Estimates for ideal, clean interfaces

## Ru$_7$B$_3$(0001) [P6$_3$mc] on K$_2$Se$_3$(110) [Cmc2$_1$]
ML-predicted r²SCAN+rVV10 results
remark: this method failed a lab check: work of separation
work of separation: 2.69 J/m²

## Os(0001) on a thortveitite-structured Y$_2$Si$_2$O$_7$(111) substrate
ML-predicted r²SCAN+rVV10 results
remark: this method failed a lab check: a work of adhesion's change between two substrates
work of separation: 0.95 J/m²

## Li(111) [Im$\bar{3}$m] on TiRu(110) [Pm$\bar{3}$m]
ML-predicted r²SCAN+rVV10 results
work of separation: 2.31 J/m²

## Mg(0001) [P6$_3$/mmc] on Cu$_2$CdSnTe$_4$(101) [I$\bar{4}$2m]
ML-predicted r²SCAN+rVV10 results
remark: this method failed a lab check: work of separation
work of separation: 1.07 J/m²